Values estimated by a neural network for possibly hypothetical materials.

When GePdRhSc3Sn3 [R-3m, #166] is calculated with ML-r2SCAN, the universal anisotropy index is 0.230. When Te0.77Si0.23O2 glass is calculated with ML-r2SCAN with HSE06's shift (remark: a learned potential made the glass; this method failed a lab check), the refractive index at 633 nm is 2.040. We ran ML-r2SCAN+rVV10 on amorphous Al39Ti39Zr22 oxide (remark: a learned potential made the glass) and found that its mean bond length is 1.952 Å. When CaF15Rb2SnV2 [P-1, #2] is calculated with ML-r2SCAN+U, the distance to the next valence band of its spin is 0.027 eV.